Surrogate-model predictions

Calculations on a film of Zr3AlN(001) [Cmcm] on tantalum hemicarbide (10-10) [P-3m1] with surrogate r2SCAN+rVV10 yield a work of separation of 4.62 J/m².

Calculations on a film of aluminum(111) [Fm-3m] on YGe(111) [Cmcm] with surrogate r2SCAN+rVV10 yield a work of separation of 1.62 J/m².

Calculations on a film of yttrium disilicide (001) [I41/amd] on AuZn(111) [Pm-3m] with surrogate r2SCAN+rVV10 yield a work of separation of 2.18 J/m².

Calculations on P-31c Ti3O(0001) on P42/mnm CrO2(101) with surrogate r2SCAN+rVV10 yield a work of separation of 5.47 J/m².

With surrogate r2SCAN+rVV10, we obtain for a film of cadmium(0001) [P63/mmc] on boron suboxide (0001) [R-3m] (remark: this method failed a lab check: work of separation) a work of separation of 1.77 J/m².

Calculations on a film of Co2MnSi(111) [Fm-3m] on CaMg2As2(0001) [P-3m1] with surrogate r2SCAN+rVV10 (remark: this method failed a lab check: work of separation) yield a work of separation of 1.89 J/m².

With surrogate r2SCAN+rVV10, we obtain for P4/mmm MnIr(101) on Pm-3m LaCd(100) a work of separation of 2.95 J/m².

With surrogate r2SCAN+rVV10, we obtain for Fm-3m Ni(111) on F-43m InP(111)B (remark: this method failed a lab check: work of separation) a work of separation of 2.9 J/m².

With surrogate r2SCAN+rVV10, we obtain for Pm-3m CuAu3(100) on Cmcm TiSi2(010) a work of separation of 3.12 J/m².

With surrogate r2SCAN+rVV10, we obtain for I4/mcm KN3(001) on P42/mnm MnO2(100) a work of separation of 0.99 J/m².

With surrogate r2SCAN+rVV10, we obtain for a film of lithium oxide (111) [Fm-3m] on Sr2ZnN2(001) [I4/mmm] a work of separation of 0.63 J/m².

With surrogate r2SCAN+rVV10, we obtain for Cccm SrGa2Te4(010) on Immm Sr2PdO3(001) a work of separation of 0.55 J/m².